# Surrogate-model predictions for known or invented materials (not first-principles results)

[ML-r²SCAN] hexagonal Zr5NiSn3 in P6_3/mcm: resistivity × MFP, worst axis = 31 ×10⁻¹⁶ Ω m²
[ML-r²SCAN] YFeNiC2 in I-4m2: resistivity × MFP, worst axis = 15 ×10⁻¹⁶ Ω m²
[ML-r²SCAN] orthorhombic Ti5Mn in Cmmm: resistivity × MFP, worst axis = 26 ×10⁻¹⁶ Ω m²
[ML-r²SCAN] hexagonal Er5Ni19As12 in P-62m: resistivity × MFP, worst axis = 43 ×10⁻¹⁶ Ω m²
[ML-r²SCAN] orthorhombic LaAg4Al2 in Cmmm: resistivity × MFP, worst axis = 15 ×10⁻¹⁶ Ω m²
[ML-r²SCAN] NdPdSb in P63/mmc: resistivity × MFP, worst axis = 100 ×10⁻¹⁶ Ω m²
[ML-r²SCAN] orthorhombic BiTc5Ag6 in Immm: resistivity × MFP, worst axis = 38 ×10⁻¹⁶ Ω m²
[ML-r²SCAN] orthorhombic CuCrTaS4 in Imma: resistivity × MFP, worst axis = 51 ×10⁻¹⁶ Ω m²
[ML-r²SCAN] ScZrTc3Ru in P63mc: resistivity × MFP, worst axis = 15 ×10⁻¹⁶ Ω m²
[ML-r2SCAN+rVV10] trigonal NiPo7TeS7 in P321: resistivity × MFP, worst axis = 287 ×10⁻¹⁶ Ω m²
[ML-r²SCAN] trigonal NbMn8Ir3 in P3m1: resistivity × MFP, worst axis = 44 ×10⁻¹⁶ Ω m²
[ML-r²SCAN] monoclinic Ba6Cu2Sn7 in C2/m: resistivity × MFP, worst axis = 188 ×10⁻¹⁶ Ω m²
[ML-r²SCAN] ScIrAl in Pnma: resistivity × MFP, worst axis = 32 ×10⁻¹⁶ Ω m²
[ML-r²SCAN] Ca6La5Cu2Sn3 in Cm: resistivity × MFP, worst axis = 115 ×10⁻¹⁶ Ω m²
[ML-r²SCAN] MnCrB3 in Cmcm: resistivity × MFP, worst axis = 30 ×10⁻¹⁶ Ω m²
[ML-r²SCAN] MgHf2Ir4Al in R-3m: resistivity × MFP, worst axis = 16 ×10⁻¹⁶ Ω m²
[ML-r²SCAN] orthorhombic Mg8AgIn2 in Immm: resistivity × MFP, worst axis = 18 ×10⁻¹⁶ Ω m²
[ML-r²SCAN] monoclinic Y2Ir2Zn in C2/c: resistivity × MFP, worst axis = 43 ×10⁻¹⁶ Ω m²
[ML-r²SCAN] hexagonal HoFeSb2 in P-6m2: resistivity × MFP, worst axis = 61 ×10⁻¹⁶ Ω m²
[ML-r²SCAN] orthorhombic Mg6MoCo in P2_12_12_1: resistivity × MFP, worst axis = 43 ×10⁻¹⁶ Ω m²
[ML-r²SCAN] tetragonal TiTa2B2 in P4/mbm: resistivity × MFP, worst axis = 12 ×10⁻¹⁶ Ω m²
[ML-r²SCAN] orthorhombic La2Zn3In3 in Pmmm: resistivity × MFP, worst axis = 18 ×10⁻¹⁶ Ω m²
[ML-r2SCAN+rVV10] tetragonal BaRhZnBi2 in I4/mcm: resistivity × MFP, worst axis = 33 ×10⁻¹⁶ Ω m²
[ML-r2SCAN+rVV10] tetragonal CuCoGa2Te4 in I-42m: resistivity × MFP, worst axis = 126 ×10⁻¹⁶ Ω m²